According to ML-r2SCAN with hybrid band edges, the a-Sc2Zr2O7/3C-SiC insulator-semiconductor interface (remark: a learned potential made the glass; this method failed a lab check) has an electron barrier of 2.24 eV. At the ML-HSE06 + SOC level, GaSb/InAs0.8125P0.1875 on InSb(001) (remark: this method failed a lab check) shows an electron barrier from the first layer into the second of -0.59 eV. According to ML-r2SCAN+rVV10, bilayer FeBr2 (remark: this method failed a lab check) has a work of separation of 0.214 J/m². According to ML-r²SCAN, Ca5Au2 on an InGaP2 (110) substrate has an interface energy of -1.14 J/m². According to ML-HSE06+D3, NaSiTe5As3 (space group P-3) has a formation energy of -0.15 eV/atom. According to ML-HSE06 + SOC, In0.5Al0.1875Ga0.3125Sb/In0.875Ga0.125As0.875P0.125, (001) orientation, at the in-plane lattice constant of In0.875Al0.125As (remark: this method failed a lab check) has an electron barrier from the first layer into the second of -0.93 eV. At the ML-r²SCAN level, Nb2O5 (space group I4/m) shows an electronic permittivity by r2SCAN of 4.71. According to ML-r2SCAN+rVV10, amorphous Ti0.92La0.08O1.96 (remark: a learned potential made the glass) has a Young's modulus of 120 GPa. According to ML-r²SCAN, orthorhombic Sr3Sc2Pd3 (space group Cmcm, orthorhombic) has an estimated band gap of 0.00 eV. According to ML-r²SCAN, HfSe (space group P63/mmc) has a formation energy of -1.18 eV/atom. At the ML-r²SCAN level, a crystalline YZrN2/a-ZrO2 stack, with 2 interfacial O atoms per nm² (remark: a learned potential made the glass) shows a unrelaxed work of separation of 4.31 J/m². According to ML-HSE06 + SOC, InxAl1−xP (x = 0.1875)/In0.375Al0.25Ga0.375P, (110) orientation, at the in-plane lattice constant of GaP (remark: this method failed a lab check) has a hole barrier from the first layer into the second of -0.40 eV. At the ML-RPBE level, orthorhombic ScTaRu2 (100) (space group Pmma, orthorhombic) shows an adsorption energy of OH by RPBE of -1.66 eV. According to ML-r²SCAN, Y3BO6 (space group R-3) (at 300 K) has an isotopically pure lattice thermal conductivity of 7.8 W/(m K). According to ML-r²SCAN, the (001) surface of Sc2Ru5SiB2 (space group P4mm) has a work function of 3.70 eV. At the ML-r2SCAN+rVV10 level, the CeO2 (111) (fluorite type)/CuAu (101) interface (remark: this method failed a lab check) shows a work of separation of 1.03 J/m². According to ML-r²SCAN, ZrGa2 on CdZnTe2(110) has an interface energy of 0.83 J/m². According to ML-r²SCAN, monoclinic K2TlBiF6 (space group Pc, monoclinic) has an estimated band gap of 4.47 eV. According to ML-r²SCAN, amorphous Al53Hf33Y14 oxide (remark: a learned potential made the glass) has a static dielectric constant of 13.6. According to ML-r²SCAN, a dilute Se solute in Ti (space group P63/mmc) has a heat of solution from its element of -1.10 eV. At the ML-HSE06 + SOC level, In0.3125Al0.6875As/In0.6875Al0.3125As on InP(110) (remark: this method failed a lab check) shows a hole barrier from the first layer into the second of -0.20 eV. According to ML-HSE06+D3, rhombohedral In3(PO4)(OH)6·3H2O (space group R3m, rhombohedral) has an estimated band gap of 5.10 eV. According to ML-r²SCAN, monoclinic CaHf3S(PS4)3 (space group P2_1/m, monoclinic) has an estimated band gap of 0.00 eV. At the ML-r2SCAN+rVV10 level, triclinic C13H16INOS (space group P-1, triclinic) shows a formation energy of -0.09 eV/atom. At the ML-r2SCAN+rVV10 level, amorphous Ti85Zn8Mo7 oxide (remark: a learned potential made the glass) shows a Young's modulus of 114 GPa. According to ML-r²SCAN, orthorhombic Ti5Ga4 (010) (space group Pnma, orthorhombic) has a surface energy of 1.78 J/m2. According to ML-r2SCAN+rVV10 with HSE06 band edges, the ZrO2 (001) (tetragonal zirconia structure)/CuAu (101) interface has an electron barrier of 1.33 eV. At the ML-r2SCANh level, monoclinic BaGe2O5 (space group P2_1/c, monoclinic) shows an electronic permittivity of 3.21. At the ML-r²SCAN level, the (001) surface of FeCo7N8 (space group Cm) shows an adsorption energy of NH3 by r2SCAN of -1.17 eV. According to ML-r²SCAN, an isolated Mg impurity in Pd has a heat of solution from its element of -2.21 eV. According to ML-r2SCAN+U, tetragonal In2MnCl4·2H2O (space group I-42m, tetragonal) has an electron effective mass of 0.40 m_e. At the ML-HSE06 + SOC level, GaSb/MgSe, (001) orientation, at the in-plane lattice constant of InAs (remark: this method failed a lab check) shows an electron barrier from the first layer into the second of 0.27 eV.